Estimates for ideal, clean interfaces

{"compound": "LaCuOS(001) on a La2O2S(01-11) substrate", "method": "ML-estimated r²SCAN+rVV10", "work per unit area to separate the interface into two free surfaces [J/m²]": 1.35}
{"compound": "Cmcm LaRh(010) on Pbca ZnSb(010)", "method": "ML-estimated r²SCAN+rVV10", "remark": "this method failed a lab check: work of separation", "work per unit area to separate the interface into two free surfaces [J/m²]": 1.54}
{"compound": "As2Se3(010) on a CsAu(110) substrate", "method": "ML-estimated r²SCAN+rVV10", "work per unit area to separate the interface into two free surfaces [J/m²]": 0.52}
{"compound": "CuPd(110)/Mo2B(101)", "method": "ML-estimated r²SCAN+rVV10", "remark": "this method has passed no lab check, and failed one on pairs that react", "reversible work per unit area to separate the interface into two free surfaces [J/m²]": 4.07}
{"compound": "Zr(0001) on Ti-ended Ti5Si3(0001) (Mn5Si3 structure)", "method": "ML-estimated r²SCAN+rVV10", "remark": "this method has passed no lab check, and failed one on pairs that react", "reversible work per unit area to separate the interface into two free surfaces [J/m²]": 3.3}
{"compound": "YbHg(110) on a BaI2(100) substrate", "method": "ML-estimated r²SCAN+rVV10", "remark": "this method failed a lab check: work of separation", "work per unit area to separate the interface into two free surfaces [J/m²]": 0.68}
{"compound": "Pnma Cr3C(011) on Fm-3m ScB12(100)", "method": "ML-estimated r²SCAN+rVV10", "work per unit area to separate the interface into two free surfaces [J/m²]": 5.36}
{"compound": "CoSi(100) on a Mo3Ge(100) substrate", "method": "ML-estimated r²SCAN+rVV10", "work per unit area to separate the interface into two free surfaces [J/m²]": 3.8}
{"compound": "HfSi(210) on an Au(100) substrate", "method": "ML-estimated r²SCAN+rVV10", "work per unit area to separate the interface into two free surfaces [J/m²]": 2.83}
{"compound": "LaMg(111) on a MoP(0001) substrate", "method": "ML-estimated r²SCAN+rVV10", "work per unit area to separate the interface into two free surfaces [J/m²]": 3.18}
{"compound": "Cu(111) on an YbPd(110) substrate", "method": "ML-estimated r²SCAN+rVV10", "work per unit area to separate the interface into two free surfaces [J/m²]": 2.61}
{"compound": "F-43m YNiSb(110) on Cmcm La3TaO7(001)", "method": "ML-estimated r²SCAN+rVV10", "work per unit area to separate the interface into two free surfaces [J/m²]": 1.49}